Machine-learned estimates follow: all values approximate what the named method would give, and none is a calculation or measurement. Some random noise has been added.

Next is the Bi(0001)/fluorite-type CoSi2(111) interface after the addition of an amount of H equivalent to 1.43 ML (remark: not checked against measurements), where ML-predicted r2SCAN puts the relaxed work of adhesion at 0.3 J/m2.
This section concerns one Au atom in an interstitial position paired with Nb on the Ge sublattice at nearest-neighbour distance in SiGe, ordered as zinc blende (the real alloy is random), whose defect-pair binding energy (all species neutral, positive for attraction) in ML-predicted HSE06 is 3.2 eV.
What does ML-predicted HSE06 give for the defect-pair binding energy of a single Au interstitial paired with substitutional Sr on the Ge site at nearest-neighbour distance in SiGe (F-43m) (remark: all defects neutral)? 2.51 eV.
Question: For Ir(111) on B-type pentoxide-type Ta2O5(110) with C at an areal density of 12.3 nm^-2 where the two meet (remark: not checked against measurements), what is the interfacial work of separation (both surfaces relaxed, impurity retained by the one that binds it more strongly) in ML-predicted r2SCAN? Answer: 0.35 J/m2.
Within ML-predicted r2SCAN, the energy of segregation (dopant at the optimal interface site minus dopant in the semiconductor) for an interstitial W atom at the Si(111) face beneath a layer of Mg (remark: an idealized interface) comes to -1.13 eV.
Estimated pair binding strength (energy by which the neutral pair lies below its separate neutral constituents) for a substitutional Zn atom with one Pt atom in place of a host Si atom as its nearest neighbour in silicon (ML-predicted HSE06): 0.6 eV.
The ML-predicted r2SCAN+rVV10 functional places the work of separation for Ni(111) bonded to ZrO2(101) (tetragonal zirconia structure) with 6.6 N atoms per square nanometre in between (remark: this method failed a lab check: a work of adhesion's change between two substrates) at about 0.8 J/m².
The predicted segregation energy per atom (most stable interface position minus a position inside the semiconductor) for Be on the Ge sublattice at the interface that Ge(110) forms with EuSi2 (remark: an idealized interface), using ML-predicted r2SCAN, is -1.0 eV.
The ML-predicted HSE06 result for the binding energy of the added interstitial of a single Na interstitial trapped by the As2V complex in silicon (remark: all defects neutral) is about 2.2 eV.
Using ML-predicted HSE06, we find that the binding energy (neutral pair relative to its separate neutral parts, positive if bound) for a defect pair in polar orthorhombic HfO2 with a single Pd atom replacing Hf next to La at a site normally held by Hf is 0.8 eV.
ML-predicted r2SCAN puts the interfacial work of separation (both surfaces relaxed, impurity retained by the one that binds it more strongly) for the W(110)/LaAlO3(10-14) (rhombohedral perovskite structure) junction incorporating 1.2e15 atoms/cm² of N (remark: not checked against measurements) at about 0.60 J/m².
Using ML-predicted r2SCAN, we find that the work of separation (relaxed, with the impurity staying on whichever surface gives the lower energy) for the Zn(0001)-on-β-NaFeO2-type LiGaO2(100) interface carrying B at an areal density of 11.6 nm^-2 (remark: not checked against measurements) is 1.1 J/m².
Note on an extra Mo atom between lattice sites held at a dopant-vacancy complex of composition Se3V in Si (Fd-3m): interstitial trapping energy (energy before capture minus energy after, neutral charge states throughout) with ML-predicted HSE06 is 0.96 eV.
We consider the vanadium-on-N substitution directly beside a single Pt interstitial in Si2N2O (Cmc21), for which the ML-predicted HSE06 binding energy (drop in energy from two distant neutral defects to one neutral pair) is 2.4 eV.
In this work, the solute segregation energy (energy with the dopant at its preferred interface site less that with it in the semiconductor) for Be substituting for Si placed at the Zr2Cu-on-Si(001) interface (remark: an idealized interface) at the ML-predicted r2SCAN level is -2.56 eV.
The short answer is that the ML-predicted r2SCAN relaxed separation work for an overlayer of Co(0001) on fluorite-type CaF2(111) with 3.9e14 atoms/cm² of Si at the buried interface (remark: not checked against measurements) is about 0.4 J/m².
